Machine-learning estimates, not calculations

crystal & functional & remark & W$_{sep}$ [J m⁻²] \\
\hline
P63/mmc Tm(10-10) on Pnma GeS(100) & ML-predicted r²SCAN+rVV10 & this method failed a lab check: work of separation & 2.81 \\
Fm-3m Au(111) on R-3m RbTmO2(0001) & ML-predicted r²SCAN+rVV10 & this method failed a lab check: work of separation & 0.53 \\
rhombohedral Ti$_{5}$Al$_{2}$C$_{3}$(0001) deposited on body-centered cubic Mo(110) & ML-predicted r²SCAN+rVV10 & - & 4.74 \\
hexagonal NbSe$_{2}$(0001) deposited on rhombohedral As(0001) & ML-predicted r²SCAN+rVV10 & - & 0.39 \\
P4/mmm SrNb4O6(001) on I4/mmm Pt2Si(112) & ML-predicted r²SCAN+rVV10 & - & 1.89 \\
P6/mmm NbAu2(10-10) on Fm-3m ZrN(100) & ML-predicted r²SCAN+rVV10 & - & 2.66 \\
Fm-3m YH2(111) on Pnma SrCaGe(101) & ML-predicted r²SCAN+rVV10 & this method failed a lab check: work of separation & 0.99 \\
cubic YH$_{2}$(110) deposited on corundum-type Mg$_{4}$Nb$_{2}$O$_{9}$(0001) & ML-predicted r²SCAN+rVV10 & this method failed a lab check: work of separation & 1.45 \\
cubic Ca(111) deposited on face-centered cubic Pb(100) & ML-predicted r²SCAN+rVV10 & - & 1.37 \\
Cmcm Nb2B3(111) on Fm-3m TiC(100) & ML-predicted r²SCAN+rVV10 & - & 3.01 \\
hexagonal Ti$_{2}$InN(0001) deposited on L12 VRh$_{3}$(110) & ML-predicted r²SCAN+rVV10 & - & 5.53 \\
α-Ti$_{3}$SiC$_{2}$(0001) deposited on monoclinic NbAs$_{2}$(001) & ML-predicted r²SCAN+rVV10 & - & 3.99 \\
P63/mmc NiAs(10-11) on R3m InSe(0001) & ML-predicted r²SCAN+rVV10 & this method failed a lab check: work of separation & 0.66 \\
cubic Sr$_{3}$SnO(100) deposited on orthorhombic GeAsSe(001) & ML-predicted r²SCAN+rVV10 & this method failed a lab check: work of separation & 1.31 \\
P63/mmc Cd(0001) on P4/mmm NbRu(101) & ML-predicted r²SCAN+rVV10 & - & 2.4 \\
body-centered cubic Ta(100) deposited on tetragonal VNi$_{3}$(001) & ML-predicted r²SCAN+rVV10 & - & 4.77 \\
cubic CdSe(100) deposited on zircon-type ZrSiO$_{4}$(110) & ML-predicted r²SCAN+rVV10 & - & 0.37 \\
Fm-3m HoTe(100) on P63/mmc V2GaC(10-10) & ML-predicted r²SCAN+rVV10 & - & 1.26 \\
tetragonal TaP(103) deposited on orthorhombic MgSiN$_{2}$(100) & ML-predicted r²SCAN+rVV10 & this method failed a lab check: work of separation & 1.71 \\
hexagonal Nb$_{3}$S$_{4}$(10$\bar{1}$0) deposited on L12 Ni$_{3}$Si(110) & ML-predicted r²SCAN+rVV10 & - & 2.64 \\
R-3m GeSb2Te4(0001) on R-3 MgPdF6(0001) & ML-predicted r²SCAN+rVV10 & - & 0.68 \\
hexagonal Ru$_{2}$B$_{3}$(10$\bar{1}$0) deposited on tetragonal GeO$_{2}$(100) & ML-predicted r²SCAN+rVV10 & this method failed a lab check: work of separation & 1.68 \\
cubic perovskite RbCaF$_{3}$(110) deposited on NaCl-type LiI(110) & ML-predicted r²SCAN+rVV10 & - & 0.89 \\
cubic HoTl(110) deposited on rhombohedral ZnSnF$_{6}$(01$\bar{1}$2) & ML-predicted r²SCAN+rVV10 & this method failed a lab check: work of separation & 2.77 \\